Neural-network predictions for possibly hypothetical materials.

ML-r2SCAN meta-GGA predicts that the PaAu₂Sn(10-10) surface (P6₃/mmc, #194) has a workfunction of 4.4 eV.

ML-r2SCAN+rVV10 predicts that C9H19O4TeHf (I-42m) has an estimated VBM–CBM gap of 3.2 eV.

ML-r2SCAN+D4 gives the Y₂GeSe₄(0001) surface (R-3m, #166) an E_vac − E_VBM of 6.4 eV.

ML-r2SCAN meta-GGA gives LiBS₃ (P2₁/c, #14) a rigidity modulus of 15 GPa.

ML-r2SCAN+rVV10 gives BaBiBSe4 (P21/m) a mh of 0.8 m_e.

ML-r2SCAN meta-GGA gives Mg₁₂Hf₃CO₁₃N (P3m1, #156) an estimated VBM–CBM gap of 0.0 eV.

ML-r2SCAN meta-GGA predicts that ordered Mg₀.₅Zn₀.₅ScNbC (P4/mmm, #123) has an intraband plasma frequency of 2.7 eV.

ML-r2SCAN+U predicts that Na₁₂Mn₃Ni₂Sb₂O₁₈ (I222, #23) has an estimated VBM–CBM gap of 1.2 eV.

ML-HSE06 hybrid DFT gives Cs₄K₈Zr₃Sc₆Pa₂Se₂₆ (C2/m, #12) an electronic part of the relative permittivity (εel) of 5.4.

ML-r2SCAN meta-GGA gives the interface between CaIn and HfO₂ (remark: a learned potential made the glass; this method failed a lab check) an effective gate work function φm,eff of 3.3 eV.

ML-HSE06 + SOC predicts that the junction between Si₀.₇₅Ge₀.₁₅₆₂₅Sn₀.₀₉₃₇₅ and Si₁₋ₓGeₓ (x = 0.8125) on a (001) Si substrate (remark: this method failed a lab check) has a valence band offset ΔEv (positive if lower in Si₀.₁₈₇₅Ge₀.₈₁₂₅) of -0.3 eV.

ML-r2SCAN with HSE06 band edges predicts that a Si substitutional on P in SrZnPF (P4/nmm, #129) (remark: further charges may be stable) has an acceptor ionization energy (0/1-) of 0.6 eV.

ML-HSE06 + SOC gives the junction between CdS₁₋ₓSeₓ (x = 0.875) and AlₓGa₁₋ₓSb (x = 0.0625) on a (110) InP substrate (remark: this method failed a lab check) a valence band offset ΔEv (positive if lower in Al₀.₀₆₂₅Ga₀.₉₃₇₅Sb) of -1.6 eV.

ML-r2SCAN meta-GGA gives the Ge(111)/Re interface an interface energy E_int of 1.4 J m⁻².

ML-r2SCAN meta-GGA predicts that MgTi5N6 (C2/m) has a rigidity modulus of 203 GPa.

ML-r2SCAN meta-GGA predicts that Mg₅Ga₅Al₂ (C2/m, #12) has a rigidity modulus of 20 GPa.